BaCaAg2P2 (space group P-3m1) | ML-r2SCAN+rVV10 | vibrational free energy F_vib at T = 600 K -184 meV atom⁻¹
barium strontium zinc fluoride Ba₃SrZn₄F₁₆ (space group Cm) | ML-r²SCAN | vibrational free energy F_vib at T = 600 K -125 meV atom⁻¹
gallium scandium oxide GaSc₇O₁₂ (space group Cmcm) | ML-r²SCAN | vibrational free energy F_vib at T = 600 K -27 meV atom⁻¹
In4GeTe4 (space group Pa-3) | ML-r²SCAN | vibrational free energy F_vib at T = 600 K -231 meV atom⁻¹
low-temperature 4H-MnSrO₃ | ML-r2SCAN+U | vibrational free energy F_vib at T = 600 K -50 meV atom⁻¹
AgNb₃Sr₂Cs₆F₂₃ (space group Cmcm) | ML-r²SCAN | vibrational free energy F_vib at T = 600 K -151 meV atom⁻¹
TiAs₂O₆F₂ (space group P-3) | ML-r2SCAN+rVV10 | vibrational free energy F_vib at T = 600 K -36 meV atom⁻¹
Sr-In-Cu compound Sr₂InCu₂ (space group C2/m) | ML-r²SCAN | vibrational free energy F_vib at T = 600 K -230 meV atom⁻¹
MgCu₂SiTe₂Se₂ (space group Fmm2) | ML-r²SCAN | vibrational free energy F_vib at T = 600 K -174 meV atom⁻¹
Fe₂SrPN (space group Cmcm) | ML-r²SCAN | vibrational free energy F_vib at T = 600 K -86 meV atom⁻¹
lithium aluminum molybdenum oxide LiAlMo₄O₈ (space group P6₃mc) | ML-r2SCAN+U | vibrational free energy F_vib at T = 600 K -20 meV atom⁻¹
magnesium manganese rhodium oxide MgMnRhO₆ (space group P312) | ML-r²SCAN | vibrational free energy F_vib at T = 600 K -19 meV atom⁻¹
CuGeTlSb₃ (space group Cm) | ML-r²SCAN | vibrational free energy F_vib at T = 600 K -227 meV atom⁻¹
YBe2Ge3PN8 (space group P1) | ML-r²SCAN | vibrational free energy F_vib at T = 600 K 15 meV atom⁻¹
K₂Sr₃P₂O₁₀H₂ (space group C2/m) | ML-r2SCAN+U | vibrational free energy F_vib at T = 600 K -24 meV atom⁻¹
Lu5Sc3O12 (space group I212121) | ML-r²SCAN | vibrational free energy F_vib at T = 600 K -53 meV atom⁻¹